compound	symmetry	case	theory	remark	result
P63/mmc BaNiO3(11-20) on Fd-3m Si(111)	-	-	ML-r2SCAN+rVV10 with HSE06 band edges	-	valence offset (film less substrate) -2.07 eV
non-crystalline Fe₇₅Mo₁₀Ti₁₅	-	-	ML-r2SCAN meta-GGA	a learned potential made the glass; the modulus is about 15% above a fully relaxed glass's	Young's modulus 135 GPa
HfZrSe₄	#10	Hf-on-Se antisite defect	ML-HSE06 hybrid DFT	further charges may be stable	transition level above valence band (+1/0) 0.90 eV
Y₅Ge₃ in contact with InGaAs₂(001)	-	-	ML-r2SCAN meta-GGA	-	interface energy -1.08 J/m²
MgBe₃Te₄	#115	-	ML-r2SCAN+rVV10	-	hole mass 0.56 m_e
Nb₃Te in contact with GaN(0001)	-	-	ML-r2SCAN with HSE06 band edges	this method failed a lab check	electron barrier 0.64 eV
La₃Y₂Mn₅O₂₀	#14	-	ML-r2SCAN+U	-	shear modulus 44.0 GPa
titanium in palladium at 700 K	-	-	ML-r2SCAN meta-GGA	-	free energy of segregation to grain boundaries -0.01 eV